Properties predicted by machine learning for known or invented materials:

formula; symmetry; system; theory; energy of formation [eV]
NiSi₃; Cmce; neutral nickel monovacancy (VNi), nickel-rich environment; ML-r²SCAN; 2.48
YAu₃; P3m1; neutral gold monovacancy (VAu), gold-rich environment; ML-r²SCAN; 0.65
GaNbO4; C2/m; neutral Ga vacancy, Ga-rich; ML-r²SCAN; 9.53
YCu₂Ge₂; I4/mmm; neutral germanium monovacancy (VGe), germanium-rich environment; ML-r²SCAN; 2.01
ScNi₉O₁₀; P1̄; neutral oxygen monovacancy (VO), oxygen-rich environment; ML-r²SCAN; 3.79
α-NaFeO2-type KBiSe₂; -; neutral selenium monovacancy (VSe), selenium-rich environment; ML-r²SCAN; 2.51
CaFe₄As₃; Pnma; neutral arsenic monovacancy (VAs), arsenic-rich environment; ML-r²SCAN; 2.46
SrAl₂; P6₃/mmc; neutral strontium monovacancy (VSr), strontium-rich environment; ML-r²SCAN; 1.81
VMoGaB₂; Pmmn; neutral gallium monovacancy (v_{Ga}), gallium-rich environment; ML-r²SCAN; 0.50
Ni₈PdS₈; Fm3̄m; neutral sulfur monovacancy (VS), sulfur-rich environment; ML-r²SCAN; 2.50
LuZr₄AgN₃; C2/m; neutral nitrogen monovacancy (VN), nitrogen-rich environment; ML-r²SCAN; 4.22
ZrNbN₂; R3̄m; neutral nitrogen monovacancy (VN), nitrogen-rich environment; ML-r²SCAN; 2.43
Pd₃Cu; I4/mmm; neutral palladium monovacancy (VPd), palladium-rich environment; ML-r²SCAN; 1.18
K₃H₅P₄O₁₄; C2/c; neutral oxygen monovacancy (VO), oxygen-rich environment; ML-r²SCAN; 3.54
Fe₄RhPd; F4̄3m; neutral palladium monovacancy (VPd), palladium-rich environment; ML-r²SCAN; 2.12
V2CrGa2; C2/m; neutral Ga vacancy, Ga-rich; ML-r²SCAN; 2.06
Ca₆Mg₂₃Ga; Fm3̄m; neutral magnesium monovacancy (VMg), magnesium-rich environment; ML-r²SCAN; 0.79
Ba₂Nb₅O₉; Ccc2; neutral oxygen monovacancy (VO), oxygen-rich environment; ML-r²SCAN; 5.86
Zn₂AlNbO₆; R3; neutral oxygen monovacancy (VO), oxygen-rich environment; ML-LDA; 5.43
In₂SiO₃; Pnma; neutral indium monovacancy (VIn), indium-rich environment; ML-r²SCAN; 0.87
Bi₆IrO₁₂; R3; neutral oxygen monovacancy (VO), oxygen-rich environment; ML-r²SCAN; 1.21
YNiTiS₅; P3; neutral sulfur monovacancy (VS), sulfur-rich environment; ML-r2SCAN+rVV10; 0.29
MgNi; Pm3̄m; neutral nickel monovacancy (VNi), nickel-rich environment; ML-r²SCAN; 0.56
K₃HoS₃; P2₁3; neutral sulfur monovacancy (VS), sulfur-rich environment; ML-r2SCAN+rVV10; 5.02